Estimates for ideal, clean interfaces

| Crystal | Theory | Remark | Work of separation [J/m²] |
|---|---|---|---|
| fcc Rh(111) on a trigonal CdAs2O6(10-12) substrate | ML-estimated r2SCAN+rVV10 | this method failed a lab check: work of separation | 1.6 |
| B2 PrMg(100) on a tetragonal BaTe3(100) substrate | ML-estimated r2SCAN+rVV10 | this method failed a lab check: work of separation | 2.5 |